monolayer PtS2 on ZrC(100) by ML-r2SCAN+rVV10 => rigid work of separation 0.84 J m-2
monolayer α-In2Se3 (tetrahedral In down) on NiAl(110) by ML-r2SCAN+rVV10 => rigid work of separation 0.34 J m-2